Machine-learning estimates, not calculations

Crystal; Theory; Interfacial work of separation [J m⁻²]
tetragonal TaRu(111) on a TiSi₂(010) [Fddd] substrate; ML-estimated r2SCAN+rVV10; 4.31
cubic PrHg(111) on a hexagonal ScB₂(101̄1) substrate; ML-estimated r2SCAN+rVV10; 2.15